Approximate values from a learned model for real and hypothetical materials:

ML-r2SCAN+rVV10 run on S9H11FN2O3 in P-1, #2 finished: shear modulus G = 6.4 GPa
ML-r2SCAN+U+rVV10 run on Ca2TiWO6 in P21/c finished: shear modulus G = 89 GPa